Properties predicted by machine learning (not first-principles results).

When ScMo2Fe3 [P4/mmm] is calculated with ML-r2SCAN, the lowest plasmon energy is 13.6 eV.

We ran ML-r2SCAN+rVV10 on Ba2SeTe [R-3m] and found that its in-plane (ab) hole effective mass is 0.74 m₀.